Machine-learning estimates, not calculations

1. TiGa<sub>3</sub>(112) grown on PbS(100): surrogate r2SCAN+rVV10 (remark: this method failed a lab check: work of separation) interfacial work of separation 1.01 J m⁻²
2. CaGeN<sub>2</sub>(110) grown on CaWO<sub>4</sub>(001): surrogate r2SCAN+rVV10 interfacial work of separation 1.07 J m⁻²
3. P4/mmm FePd(101) on Aea2 Si2CN4(100): surrogate r2SCAN+rVV10 (remark: this method failed a lab check: work of separation) interfacial work of separation 1.51 J m⁻²
4. Mo<sub>2</sub>GaC(10-12) grown on NiO(100): surrogate r2SCAN+rVV10 (remark: this method failed a lab check: work of separation) interfacial work of separation 1.8 J m⁻²
5. HoRh(111) grown on ScAl<sub>3</sub>(111): surrogate r2SCAN+rVV10 interfacial work of separation 3.3 J m⁻²
6. C2/m Sr2Ru3O10(10-1) on Pnma Sb2S3(100): surrogate r2SCAN+rVV10 (remark: this method failed a lab check: work of separation) interfacial work of separation 0.51 J m⁻²
7. Al<sub>4</sub>C<sub>3</sub>(0001) grown on tetragonal BaTiO<sub>3</sub>(100): surrogate r2SCAN+rVV10 interfacial work of separation 1.76 J m⁻²
8. IrSi(101) grown on SrCaGe(001): surrogate r2SCAN+rVV10 (remark: this method failed a lab check: work of separation) interfacial work of separation 1.94 J m⁻²
9. TiH<sub>2</sub>(112) grown on SiSe<sub>2</sub>(010): surrogate r2SCAN+rVV10 (remark: this method failed a lab check: work of separation) interfacial work of separation 0.52 J m⁻²
10. Na<sub>2</sub>PtO<sub>2</sub>(010) grown on InSb(110): surrogate r2SCAN+rVV10 interfacial work of separation 0.54 J m⁻²
11. ZrB<sub>2</sub>(10-11) grown on ThSe<sub>2</sub>(100): surrogate r2SCAN+rVV10 (remark: this method failed a lab check: work of separation) interfacial work of separation 1.17 J m⁻²
12. AuZn(110) grown on CaTiO<sub>3</sub>(100): surrogate r2SCAN+rVV10 (remark: this method failed a lab check: work of separation) interfacial work of separation 1.06 J m⁻²